Estimates for ideal, clean interfaces

At the estimated r²SCAN+rVV10 level, P21/c Ca3WO6 (10-1) on a Fm-3m Ba2MgWO6 (110) substrate shows a work of separation of 2.69 J/m².

At the estimated r²SCAN+rVV10 level, Pm-3m ScPd3 (111) on a Fm-3m YH2 (111) substrate shows a work of separation of 2.27 J/m².

According to estimated r²SCAN+rVV10, P6/mmm NbAu2 (10-10) on a Pca21 CoAsS (010) substrate (remark: this method failed a lab check: work of separation) has a work of separation of 3.11 J/m².

At the estimated r²SCAN+rVV10 level, a film of CoAl (110) on Y2SiO5 (001) (remark: this method failed a lab check: a work of adhesion's change between two substrates) shows a work of separation of 1.13 J/m².

At the estimated r²SCAN+rVV10 level, Cmcm FeAl6 (100) on a P42/mnm MgF2 (110) substrate (remark: this method failed a lab check: work of separation) shows a work of separation of 0.72 J/m².

According to estimated r²SCAN+rVV10, P63/mmc Mg (10-11) on a P63/mmc NiSb (0001) substrate has a work of separation of 2.43 J/m².

At the estimated r²SCAN+rVV10 level, C2/c Ta2O5 (100) on a Pmmn CrSBr (001) substrate shows a work of separation of 0.28 J/m².

At the estimated r²SCAN+rVV10 level, P63/mmc Zn (0001) on a Pm-3m AuZn (100) substrate shows a work of separation of 1.82 J/m².

At the estimated r²SCAN+rVV10 level, F-43m ZnS (110) on a Fm-3m SnTe (100) substrate shows a work of separation of 0.28 J/m².

At the estimated r²SCAN+rVV10 level, Pm-3m AuZn (110) on a P42/nmc ZrO2 (101) substrate (remark: this method failed a lab check: work of separation) shows a work of separation of 0.99 J/m².

At the estimated r²SCAN+rVV10 level, Fm-3m Ag (110) on a P-3m1 MgBr2 (0001) substrate (remark: this method failed a lab check: work of separation) shows a work of separation of 0.35 J/m².

At the estimated r²SCAN+rVV10 level, Pa-3 PtP2 (100) on a Fd-3m ZnGa2O4 (100) substrate shows a work of separation of 2.41 J/m².

At the estimated r²SCAN+rVV10 level, I-43d Y2C3(110) on Fm-3m PrH2(110) shows a work of separation of 2.02 J/m².

At the estimated r²SCAN+rVV10 level, Pm-3m Sc3InN (111) on a F-43m GaSb (110) substrate (remark: this method failed a lab check: work of separation) shows a work of separation of 1.89 J/m².

At the estimated r²SCAN+rVV10 level, a film of Pb (001) on C54-structured TiSi2 (001) (remark: this method has passed no lab check, and failed one on pairs that react) shows a work of separation of 1.28 J/m².

At the estimated r²SCAN+rVV10 level, P4/mbm Nb3Si2 (110) on a Pnma TiSi (001) substrate shows a work of separation of 3.83 J/m².

According to estimated r²SCAN+rVV10, Pm-3m TlCl (110) on a Pbcm PbO (100) substrate has a work of separation of 0.34 J/m².

At the estimated r²SCAN+rVV10 level, Cmcm CaAg (001) on a Pm-3m YZn (110) substrate shows a work of separation of 1.66 J/m².

At the estimated r²SCAN+rVV10 level, P63/mmc Cr2AlC (10-10) on a Fm-3m Co2MnGe (110) substrate shows a work of separation of 2.77 J/m².

At the estimated r²SCAN+rVV10 level, P-3m1 NiTe2 (0001) on a P-3m1 TiTe2 (0001) substrate shows a work of separation of 0.42 J/m².

According to estimated r²SCAN+rVV10, a film of Sr (001) on YPO4 (100) (remark: this method failed a lab check: a work of adhesion's change between two substrates) has a work of separation of 0.76 J/m².

At the estimated r²SCAN+rVV10 level, Fddd RuGa2 (111) on a Fm-3m BaSe (100) substrate shows a work of separation of 0.74 J/m².

At the estimated r²SCAN+rVV10 level, Pnma SrNbO3 (010) on a P4/nmm LaOBr (001) substrate (remark: this method failed a lab check: work of separation) shows a work of separation of 0.87 J/m².

At the estimated r²SCAN+rVV10 level, Pnma PtGe(001) on P-3m1 SrMg2Sb2(10-11) (remark: this method failed a lab check: work of separation) shows a work of separation of 1 J/m².

At the estimated r²SCAN+rVV10 level, Fm-3m Rb2O(110) on Fm-3m Li3Sb(110) shows a work of separation of 1 J/m².

At the estimated r²SCAN+rVV10 level, Fm-3m BaS (100) on a R-3m RbErO2 (0001) substrate shows a work of separation of 0.16 J/m².

According to estimated r²SCAN+rVV10, Pm-3m ThRh3(100) on Fd-3m SrPd2(100) has a work of separation of 3.05 J/m².

At the estimated r²SCAN+rVV10 level, P6422 TaSi2 (10-10) on a P63/mmc Dy (0001) substrate shows a work of separation of 3.42 J/m².

At the estimated r²SCAN+rVV10 level, Fm-3m ThN (100) on a Pm-3m TbHg (111) substrate shows a work of separation of 2.01 J/m².

At the estimated r²SCAN+rVV10 level, Pm-3m LuPd (110) on an I-42d SiO2 (101) substrate (remark: this method failed a lab check: work of separation) shows a work of separation of 2.87 J/m².

At the estimated r²SCAN+rVV10 level, P-31m Ta2N (11-2-1) on a Pmmn Cu3Sn (100) substrate shows a work of separation of 2.88 J/m².

According to estimated r²SCAN+rVV10, a film of Cr (110) on Sn-ended Ti2SnC (0001) (remark: this method has passed no lab check, and failed one on pairs that react) has a work of separation of 3.1 J/m².